All results below come from a machine-learned surrogate that estimates what the named method would give; none is a calculation or measurement. Some random noise has been added.

Based on estimated HSE06 hybrid DFT, the binding energy (positive if they attract) (between neutral defects) for La incorporated on the Ge sublattice neighboring Pd at an interstitial site in zinc-blende SiGe (atomically ordered alloy) is estimated at 2.2 eV.
Checked the estimated HSE06 hybrid DFT sequential binding energy (energy with which the preformed neutral cluster holds one further neutral interstitial) for the Cu interstitial held at the dopant-decorated vacancy InV in diamond cubic silicon and got 3.3 eV.
The table lists the estimated HSE06 hybrid DFT total binding energy (neutral cluster relative to all its separate neutral parts, positive if bound) for the vacancy-centred MgGa2V cluster in α-germanium as 3.12 eV.
The estimated HSE06 hybrid DFT value of the binding energy (positive if they attract) (between neutral defects) for a pair made of substitutional chromium on the silicon site and substitutional lithium on the silicon site in zinc-blende SiGe (atomically ordered alloy) is about 0.5 eV.
Using estimated HSE06 hybrid DFT, we find that the total complex binding energy (summed formation energies of the neutral constituents minus that of the neutral cluster) for a vacancy decorated with three Ga and one Te on adjacent substitutional sites in diamond cubic Si (Fd-3m) is about 6.8 eV.
